crystal	space group	case	theory	remark	result
Al(001) coating on Zr-terminated SrZrO3(101) (orthorhombic perovskite structure)	-	-	ML-r2SCAN+rVV10	this method failed a lab check	ideal work of separation 1.31 J/m2
RaSrZrSnO6	F-43m	-	ML-r2SCAN meta-GGA	-	average electron effective mass 0.39 m₀
t-ZrO2(001) grown on ZnAl2O4(100), fit 2	-	-	ML-r2SCAN+rVV10	this method failed a lab check	ideal work of separation 2.95 J/m2
La2Pd3Si5	Ibam	neutral V_Si, Si-rich	ML-r2SCAN meta-GGA	-	ΔEf 1.22 eV
SrRuGa	I4mm	-	ML-r2SCAN meta-GGA	-	room-temperature resistivity 35.8 micro-ohm cm
Cu2InBS4	I-4	-	ML-r2SCAN meta-GGA	-	average electron effective mass 0.243 m₀
interface of Ca0.5Sr0.5SnO3 with LaIn0.5Al0.5O3, strained to BaZrO3 (001)	-	-	an ML model of a dielectric-dependent hybrid+SOC	this method failed a lab check	valence band offset Ev(Sr0.5Ca0.5SnO3) − Ev(LaAl0.5In0.5O3) -0.51 eV
V5GeSb2	I4/mcm	(001) face	ML-r2SCAN+rVV10	-	work function Φ 3.94 eV
Y8NbB7O24	P21/m	-	ML-r2SCAN meta-GGA	-	average lattice thermal conductivity κL at 300 K without isotope scattering (Boltzmann transport equation, r2SCAN) 4.0 W m-1 K-1
TaSi2Ir3O12	Cmmm	-	ML-r2SCAN meta-GGA	-	plasma energy ħω_p (r2SCAN) 1.51 eV
Tb2TeSe2	Immm	(110) face	ML-r2SCAN meta-GGA	-	surface energy σ 0.43 J/m2
CoRh2Pt8	C2/m	-	ML-r2SCAN meta-GGA	-	plasma energy 4.37 eV
sodium perchlorate	F-43m	-	ML-r2SCAN meta-GGA	-	hole effective mass mp* 5.1 m₀
AlAs(110) with a Na(100) overlayer	-	-	ML-r2SCAN+rVV10 with HSE06 band edges	this method failed a lab check	n-type barrier height 0.68 eV
FeCoAl2	Fm-3m	pair of Co_Fe and Fe_Co antisite defects, charge: 0	ML-r2SCAN meta-GGA	-	swap energy ΔE_swap for two nearby atoms -0.09 eV
Y5Lu2Sc3Te6Se4	P63mc	-	ML-r2SCAN+rVV10	-	K0 74 GPa
amorphous Si0.58Sr0.27Ta0.15O1.451N0.236	-	-	ML-r2SCAN meta-GGA	a learned potential made the glass	predicted band gap including tail states 3.30 eV
I4/mcm KN3(100) on Pm-3m SrTiO3(110), fit 3	-	-	ML-r2SCAN+rVV10 with HSE06 band edges	-	valence band offset Ev(KN3) − Ev(SrTiO3) 0.14 eV
Cu2SiSe3	Cc	-	ML-r2SCAN meta-GGA	-	ε(0) 12.0
NbS3Pt4	I4/mmm	-	ML-r2SCAN meta-GGA	-	plasma energy 3.25 eV
ZnHf4S3	P6_3/mmc	(10-10) face	ML-DFT-LDA	-	work function Φ 3.86 eV
LuMgAg4	F-43m	(100) face	an ML model of the study of adsorption in HSE06 (starting from r2SCAN+rVV10's structures)	-	hydrogen adsorption energy calculated with the HSE06 hybrid functional -0.46 eV
SrSnF4	P-1	-	ML-r2SCAN+U	without LO-TO splitting	highest optical phonon frequency at Γ 433 cm^-1
interface of Ga0.5625In0.4375As with In0.25Al0.625Ga0.125As0.75P0.25, strained to GaAs (001)	-	-	ML-HSE06+SOC	this method failed a lab check	valence band offset Ev(In0.4375Ga0.5625As) − Ev(In0.25Al0.625Ga0.125As0.75P0.25) 0.54 eV